Estimates for ideal, clean interfaces

At the estimated r2SCAN+rVV10 level, Ni₃S₂(21-31) on an YbIn(111) substrate shows a work of separation of 1.9 J/m².
According to estimated r2SCAN+rVV10, P-62m TaN(11-20) on Pm-3m LaCd(110) has a work of separation of 2.49 J/m².
At the estimated r2SCAN+rVV10 level, Fm-3m HoS(100) on Immm Li2PdO2(001) (remark: this method failed a lab check: work of separation) shows a work of separation of 1.5 J/m².
At the estimated r2SCAN+rVV10 level, Nb(110) on a Co₂Al₉(001) substrate shows a work of separation of 3.89 J/m².
According to estimated r2SCAN+rVV10, Ca₄P₂O(001) on a FeGa₃(001) substrate has a work of separation of 1.52 J/m².
According to estimated r2SCAN+rVV10, ZrSe₂(0001) on a Tm₂O₂S(0001) substrate has a work of separation of 0.46 J/m².
According to estimated r2SCAN+rVV10, Pt₃Sn(111) in contact with YAlO₃(010) (remark: this method failed a lab check: a work of adhesion's change between two substrates) has a work of separation of 2.19 J/m².
According to estimated r2SCAN+rVV10, Li(100) on a TiSi(110) substrate has a work of separation of 1.78 J/m².
According to estimated r2SCAN+rVV10, P4/nmm LaCuOSe(101) on P3121 AlPO4(0001) has a work of separation of 1.04 J/m².
According to estimated r2SCAN+rVV10, Fm-3m YH2(111) on Pm-3m NdZn(110) has a work of separation of 1.46 J/m².
At the estimated r2SCAN+rVV10 level, I4/mmm VNi3(112) on Cmcm CsCuO(110) (remark: this method failed a lab check: work of separation) shows a work of separation of 0.63 J/m².
According to estimated r2SCAN+rVV10, LiCoO₂(0001) on a CsPbF₃(100) substrate has a work of separation of 0.97 J/m².
At the estimated r2SCAN+rVV10 level, Ni₃Se₂(10-11) on a Mo₃B₂(110) substrate shows a work of separation of 2.87 J/m².
At the estimated r2SCAN+rVV10 level, Sn(100) on an YCuO₂(11-22) substrate (remark: this method failed a lab check: work of separation) shows a work of separation of 0.84 J/m².
According to estimated r2SCAN+rVV10, P63/mmc Ti3SiC2(0001) on F-43m SiGe(110) (remark: this method failed a lab check: work of separation) has a work of separation of 3.88 J/m².
At the estimated r2SCAN+rVV10 level, NbRu(101) on a HfSiO₄(110) substrate (remark: this method failed a lab check: work of separation) shows a work of separation of 1.9 J/m².